Estimated by a model fitted to DFT

With surrogate HSE, we obtain for the F-P pair (F_Si–P_Si) in 3C-carborundum (space group F-43m, No. 216) a pairing energy (Fermi level in the middle of the gap, isolated defects minus complex) of 0.17 eV.
With ML-estimated HSE, we obtain for Ag on Si's site next to interstitial Cu in diamond cubic Si (space group Fd-3m) a pairing energy (neutral pair from neutral constituents, isolated defects minus complex) of 1.23 eV.
Calculations on the Ag-Mg pair (Ag_Ga–Mg_Ga) in β-gallium sesquioxide with ML-HSE yield a pairing energy (Fermi level at the conduction band minimum, isolated defects minus complex) of -0.75 eV.
Calculations on the P-Ta pair (P_O–Ta_Hf) in hafnium(IV) oxide (HfO2) (space group Pca21, No. 29) with ML-estimated HSE yield a pairing energy ((P_O-Ta_Hf)^{-5} from P_O^{-1} + Ta_Hf^{-4}, isolated defects minus complex) of 0.06 eV.
With surrogate HSE, we obtain for Ta on Zn's site next to a vacancy of Zn in ZnTe (space group F-43m) a pairing energy (Fermi level at the conduction band minimum, isolated defects minus complex) of -0.16 eV.
With surrogate HSE, we obtain for the Al-B pair (Al_Sc–B_Sc) in cubic scandium sesquioxide a pairing energy (neutral pair from neutral constituents, isolated defects minus complex) of 0.4 eV.
With ML-estimated HSE, we obtain for the Ca-H pair (Ca_Zn–H_i) in zincite (zinc monoxide) a pairing energy (neutral pair from neutral constituents, isolated defects minus complex) of 0.23 eV.
With estimated HSE, we obtain for the Mg-Be pair (Mg_Si–Be_i) in hafnium(IV) silicate (HfSiO4) (space group I41/amd, No. 141) a pairing energy (neutral pair from neutral constituents, isolated defects minus complex) of 9.47 eV.